Estimates, from a fitted model

Recall that the ML-estimated band gap energy of Y0.97Bi0.03H3O3 is 5.30 eV.